Estimates, from a fitted model

# ML-estimated longitudinal acoustic velocity [km s⁻¹]; ML-estimated Debye temperature [kelvin]; ML-estimated enthalpy of formation [eV/atom]; ML-estimated volume per atom [Å³]; ML-estimated melting point [K]
Mg0.1Cs0.9BaF3: 3.52, 220, -3.69, 22.2, 1236
Zn2SeO4: 4.21, 310, -1.45, 13.75, 1063
LiCuC2: 5.4, 350, 0.21, 14.85, 979
InAu: 2.95, 160, -0.25, 21.0, 763
Ni0.4Co0.6: 5.9, 460, -0.04, 10.99, 1655
Cl20Sb3Ta: 2.34, 140, -0.95, 29.5, 369
IrPd2: 4.75, 340, 0.08, 14.39, 1918
Ag2Se0.98S0.02 (P212121): 3.14, 160, -0.14, 20.0, 1126